{"formula": "Ta₅Si", "sg": "R32, no. 155", "case": "(0001) slab", "xc": "ML-r²SCAN", "specific surface energy [J m⁻²]": 2.64}
{"formula": "Na₂Mg₃₀Zn₈O₃₉", "sg": "P4/mmm, no. 123", "xc": "ML-r²SCAN", "modulus of elasticity in shear [GPa]": 115}
{"formula": "SnGe₇Te₈", "sg": "R3m, no. 160", "case": "antimony at the germanium position", "xc": "ML-HSE06", "remark": "further charges may be stable", "(+1/0) donor level above the valence band [eV]": 0.49}
{"formula": "Hf₅ZnTe₃", "sg": "P6₃/mcm, no. 193", "case": "(0001) slab", "xc": "ML-r²SCAN+rVV10", "work function Φ [eV]": 3.59}
{"formula": "amorphous Si31Se44Sb25", "xc": "an ML model of a learned potential", "density (d) [g/cm³]": 3.94}
{"formula": "interface between Co(0001) and AlPO₄(101̄2) (berlinite structure)", "xc": "ML-r²SCAN+rVV10 with HSE06 band edges", "Φ_Bn [eV]": 2.90}
{"formula": "InAlAs (In fraction 0.5625)/In₀.₂₅Al₀.₇₅As₀.₇₅Sb₀.₂₅ heterojunction, (001) orientation, at the in-plane lattice constant of In₀.₂₅Ga₀.₇₅P", "xc": "ML-HSE06 + spin-orbit coupling", "remark": "this method failed a lab check", "band offset VBM(In₀.₅₆₂₅Al₀.₄₃₇₅As) − VBM(In₀.₂₅Al₀.₇₅As₀.₇₅Sb₀.₂₅) [eV]": -0.21}
{"formula": "Ir4SeO7", "sg": "P1", "xc": "ML-r²SCAN", "estimated band gap [eV]": 0.00}
{"formula": "CoAl(110) on WSi2(110) (molybdenum disilicide structure)", "xc": "ML-r²SCAN+rVV10", "remark": "this method failed a lab check", "interfacial work of separation [J m⁻²]": 4.06}
{"formula": "PtAgIn₄", "sg": "P4/mmm, no. 123", "xc": "ML-r²SCAN", "estimated band gap [eV]": 0.00}
{"formula": "manganese (Mn)", "sg": "Im3̄m, no. 229", "case": "Au in dilute solid solution", "xc": "ML-r²SCAN", "E_sol relative to the pure solute element [eV]": -0.13}
{"formula": "MgCu₇O₈", "sg": "P3m1, no. 156", "xc": "ML-r²SCAN", "average linear thermal expansivity at room temperature [×10⁻⁶ K⁻¹]": 6.1}
{"formula": "Cu₂HgGeSeTe₃", "sg": "Cm, no. 8", "case": "lithium at the copper position, in the growth that favours it most", "xc": "ML-r²SCAN with HSE06 band edges", "remark": "further charges may be stable", "formation energy with the Fermi level at midgap [eV]": 0.29}
{"formula": "Ba₅SrO₆", "sg": "C2/m, no. 12", "case": "oxygen vacancy diffusion, ion charge: -2, path: the easiest", "xc": "ML-r²SCAN on a learned potential's paths", "diffusion barrier [eV]": 0.85}
{"formula": "crystalline Si₃Ir in contact with a-HfSiO₄", "xc": "ML-r²SCAN", "remark": "a learned potential made the glass; this method failed a lab check", "EWF [eV]": 4.31}
{"formula": "Y₉Co₄Ge₁₂Ir₈", "sg": "Pm, no. 6", "xc": "ML-r²SCAN", "enthalpy of formation [eV per atom]": -0.82}
{"formula": "Ti₂MoSn₂N₆", "sg": "P6₃/mmc, no. 194", "case": "(0001) slab", "xc": "ML-r²SCAN", "work function Φ [eV]": 4.40}
{"formula": "AgZn₃", "sg": "P6₃/mmc, no. 194", "xc": "ML-r²SCAN", "intraband plasma frequency [eV]": 8.49}
{"formula": "monolayer BiOBr on IrO2(110)", "xc": "ML-r²SCAN+rVV10 with HSE06 band edges", "remark": "this method failed a lab check", "Φ_Bn [eV]": 0.07}
{"formula": "interface between Ni(111) and WB(112) (α-MoB structure)", "xc": "ML-r²SCAN+rVV10", "remark": "this method failed a lab check", "interfacial work of separation [J m⁻²]": 4.52}
{"formula": "β-Ga₂O₃/β-(Al₀.₆₂₅Ga₀.₃₇₅)₂O₃ heterojunction, (001) orientation, at the in-plane lattice constant of β-Al₁.₂₅In₀.₅Ga₀.₂₅O₃", "xc": "an ML model of a dielectric-dependent hybrid + spin-orbit coupling", "remark": "this method failed a lab check", "band offset VBM(β-Ga₂O₃) − VBM(β-Al₁.₂₅Ga₀.₇₅O₃) [eV]": 0.19}
{"formula": "Ca₁₇MgGa₁₈Te₁₈S₂₇", "sg": "P3m1, no. 156", "xc": "ML-vdW-DF-cx", "enthalpy of formation [eV per atom]": -1.17}
{"formula": "NiInGaO₄", "sg": "Imma, no. 74", "case": "at 300 K", "xc": "ML-r²SCAN+U", "isotopically pure κ_ph [W m-1 K-1]": 26.8}
{"formula": "V₆C₅(0001) on top of HfGe₂(010)", "xc": "ML-r²SCAN+rVV10", "remark": "this method failed a lab check", "interfacial work of separation [J m⁻²]": 4.23}
{"formula": "IrTe₂/1L-ZrNCl contact", "xc": "ML-r²SCAN+rVV10", "unrelaxed work of separation W_sep [J m⁻²]": 0.22}
{"formula": "Ag₂SrSiS₄", "sg": "P4̄2m, no. 111", "xc": "ML-r²SCAN+rVV10", "K_0 [GPa]": 59}
{"formula": "Mg2In2O5", "sg": "Ima2", "case": "(010) surface", "xc": "ML-r²SCAN+rVV10", "ionisation energy [eV]": 6.36}
{"formula": "Ag₃TaTe₃Po", "sg": "Cmc2₁, no. 36", "xc": "ML-r²SCAN", "enthalpy of formation [eV per atom]": -0.19}
{"formula": "Sc₅InS₄", "sg": "C2/m, no. 12", "case": "(101) slab", "xc": "ML-RPBE", "hydrogen adsorption energy calculated with the RPBE functional [eV]": -0.16}
{"formula": "Na₂VOF₄·H₂O", "sg": "C2/c, no. 15", "xc": "ML-HSE06", "estimated band gap [eV]": 4.03}
{"formula": "Ag₄CoAl₃Te₈", "sg": "P4̄, no. 81", "xc": "ML-revTPSS", "estimated band gap [eV]": 0.00}